At the ML-r2SCAN+rVV10 with HSE06 band edges level, the Ta3Al2C(110) (P4132)/Si2CN4(100) (Aea2) interface (remark: this method failed a lab check) shows a barrier height ΦBn of 2.9 eV. According to ML-r2SCAN+rVV10 with HSE06 band edges, the TaNi2(110) (I4/mmm)/GaAs(110) (F-43m) interface (remark: this method failed a lab check) has a barrier height ΦBn of 0.5 eV. According to ML-r2SCAN+rVV10 with HSE06 band edges, the ZrSi(010) (Cmcm)/Cu2CdSnS4(103) (I-42m) interface, coincidence cell 3 (remark: this method failed a lab check) has a barrier height ΦBn of 0.3 eV. According to ML-r2SCAN+rVV10 with HSE06 band edges, P42/n Zr3Si(100) on R-3m Sr3V2O8(0001) (remark: this method failed a lab check) has a barrier height ΦBn of 0.5 eV. At the ML-r2SCAN+rVV10 with HSE06 band edges level, the Ir(111) (Fm-3m)/WS2(0001) (P63/mmc) interface (remark: this method failed a lab check) shows a barrier height ΦBn of 0.8 eV. According to ML-r2SCAN+rVV10 with HSE06 band edges, the Ho(0001) (P63/mmc)/NaAlF4(010) (Cmcm) interface (remark: this method failed a lab check; 4f levels left out) has a barrier height ΦBn of 1.2 eV. At the ML-r2SCAN+rVV10 with HSE06 band edges level, the CuAu(101) (P4/mmm)/Sm2O2Se(01-11) (P-3m1) interface (remark: this method failed a lab check; 4f levels left out) shows a barrier height ΦBn of 1.5 eV. At the ML-r2SCAN+rVV10 with HSE06 band edges level, the WN(10-12) (P-6m2)/SrMg2As2(10-11) (P-3m1) interface, coincidence cell 3 (remark: this method failed a lab check) shows a barrier height ΦBn of 0.4 eV. According to ML-r2SCAN+rVV10 with HSE06 band edges, the TiRe(100) (Pm-3m)/Sr2ZnN2(001) (I4/mmm) interface (remark: this method failed a lab check) has a barrier height ΦBn of 0.4 eV. At the ML-r2SCAN+rVV10 with HSE06 band edges level, the Cu3Sn(100) (Pmmn)/CaHI(001) (P4/nmm) interface (remark: this method failed a lab check) shows a barrier height ΦBn of 1.6 eV. At the ML-r2SCAN+rVV10 with HSE06 band edges level, the YSi2(10-11) (P6/mmm)/BeSe(110) (F-43m) interface (remark: this method failed a lab check) shows a barrier height ΦBn of 1.6 eV. At the ML-r2SCAN+rVV10 with HSE06 band edges level, the Cu3Ge(001) (Pmmn)/Gd2O3(110) (Ia-3) interface (remark: this method failed a lab check; 4f levels left out) shows a barrier height ΦBn of 2.0 eV. At the ML-r2SCAN+rVV10 with HSE06 band edges level, the MoP(0001) (P-6m2)/PtO2(110) (Pnnm) interface (remark: this method failed a lab check) shows a barrier height ΦBn of 1.0 eV. At the ML-r2SCAN+rVV10 with HSE06 band edges level, the SrHg(110) (Pm-3m)/ZnS(111)B (F-43m) interface, coincidence cell 3 (remark: this method failed a lab check) shows a barrier height ΦBn of 1.1 eV. At the ML-r2SCAN+rVV10 with HSE06 band edges level, the TaN(10-10) (P-6m2)/AlSb(110) (F-43m) interface (remark: this method failed a lab check) shows a barrier height ΦBn of 1.0 eV. According to ML-r2SCAN+rVV10 with HSE06 band edges, the ZrB12(100) (Fm-3m)/Cs2O(0001) (R-3m) interface (remark: this method failed a lab check) has a barrier height ΦBn of 1.7 eV. At the ML-r2SCAN+rVV10 with HSE06 band edges level, Pm-3m ScAl3(100) on Pbcm PbO(100) (remark: this method failed a lab check) shows a barrier height ΦBn of 0.5 eV. According to ML-r2SCAN+rVV10 with HSE06 band edges, the WC(10-10) (P-6m2)/YScO3(100) (Pnma) interface (remark: this method failed a lab check) has a barrier height ΦBn of 2.9 eV. At the ML-r2SCAN+rVV10 with HSE06 band edges level, the Al(100) (Fm-3m)/Cs2P3(001) (Fmmm) interface (remark: this method failed a lab check) shows a barrier height ΦBn of 1.4 eV. At the ML-r2SCAN+rVV10 with HSE06 band edges level, the Ag(111) (Fm-3m)/V2MoO8(010) (Cmm2) interface (remark: this method failed a lab check) shows a barrier height ΦBn of 0.0 eV. At the ML-r2SCAN+rVV10 with HSE06 band edges level, Im-3m Fe(111) on Pm-3m Ca3SnO(100) (remark: this method failed a lab check) shows a barrier height ΦBn of 0.6 eV. According to ML-r2SCAN+rVV10 with HSE06 band edges, the MoP(10-10) (P-6m2)/RuAs3(110) (Im-3) interface (remark: this method failed a lab check) has a barrier height ΦBn of 0.5 eV. According to ML-r2SCAN+rVV10 with HSE06 band edges, P4/mbm Mo3B2(201) on P21/c CaTiSiO5(100) (remark: this method failed a lab check) has a barrier height ΦBn of 0.5 eV. According to ML-r2SCAN+rVV10 with HSE06 band edges, the Ir(100) (Fm-3m)/InAs(110) (F-43m) interface (remark: this method failed a lab check) has a barrier height ΦBn of -0.5 eV. According to ML-r2SCAN+rVV10 with HSE06 band edges, the HfB2(10-11) (P6/mmm)/BAs(110) (F-43m) interface (remark: this method failed a lab check) has a barrier height ΦBn of 1.3 eV. According to ML-r2SCAN+rVV10 with HSE06 band edges, the W2C(010) (Pbcn)/MoS2(0001) (R3m) interface (remark: this method failed a lab check) has a barrier height ΦBn of 0.6 eV. According to ML-r2SCAN+rVV10 with HSE06 band edges, the YSb(100) (Fm-3m)/CaNb2O4(010) (Pbcm) interface (remark: this method failed a lab check) has a barrier height ΦBn of 2.1 eV. At the ML-r2SCAN+rVV10 with HSE06 band edges level, Pm-3m NiAl(110) on F-43m GaP(100) (remark: this method failed a lab check) shows a barrier height ΦBn of 1.5 eV. According to ML-r2SCAN+rVV10 with HSE06 band edges, Pm-3m LaPd3(100) on Pmn21 Cu3AsS4(010) (remark: this method failed a lab check) has a barrier height ΦBn of 0.4 eV. At the ML-r2SCAN+rVV10 with HSE06 band edges level, R-3m Sb(0001) on P21/c Ba2TiO4(010) (remark: this method failed a lab check) shows a barrier height ΦBn of 3.8 eV. According to ML-r2SCAN+rVV10 with HSE06 band edges, the ZrC(100) (Fm-3m)/ZnAl2S4(100) (Fd-3m) interface (remark: this method failed a lab check) has a barrier height ΦBn of 1.1 eV. At the ML-r2SCAN+rVV10 with HSE06 band edges level, I4/mmm TiAl3(101) on Fd-3m C(111), fit 4 (remark: this method failed a lab check) shows a barrier height ΦBn of 4.2 eV.